1. La2ZnAs (No. 11): ML-r²SCAN unscreened intraband plasma energy 2.17 eV
2. Cs9ZnAg7Au5 (No. 107): ML-r²SCAN unscreened intraband plasma energy 1.93 eV
3. Ti2Nb8Rh (No. 12): ML-r²SCAN unscreened intraband plasma energy 4.32 eV
4. YAl28 (No. 217): ML-r²SCAN unscreened intraband plasma energy 6.35 eV
5. trinickel aluminide (No. 139): ML-r²SCAN unscreened intraband plasma energy 4.41 eV
6. Ba2Ru4Ge3As (Amm2): ML-r²SCAN unscreened intraband plasma energy 2.93 eV
7. BaCr2As2 (No. 63): ML-r²SCAN unscreened intraband plasma energy 2.49 eV
8. Ba2GaSi (Amm2): ML-r²SCAN unscreened intraband plasma energy 1.86 eV
9. La2HfMn18Ge18 (No. 65): ML-r²SCAN unscreened intraband plasma energy 2.03 eV
10. ScLiSb2 (No. 129): ML-r²SCAN unscreened intraband plasma energy 4.35 eV
11. Hf3Sc15Al3Cu8Rh18 (No. 164): ML-r²SCAN unscreened intraband plasma energy 2.83 eV
12. Mn3NiRh2GaAl2 (Amm2): ML-r²SCAN unscreened intraband plasma energy 3.48 eV
13. Sr3Mg3Ag8 (No. 71): ML-r²SCAN unscreened intraband plasma energy 4.60 eV
14. AgZn2 (P4/mmm): ML-r²SCAN unscreened intraband plasma energy 8.83 eV
15. Ca2MgGe9Te35 (No. 65): ML-r²SCAN unscreened intraband plasma energy 2.55 eV
16. Zr5Si3Bi (No. 193): ML-r²SCAN unscreened intraband plasma energy 2.81 eV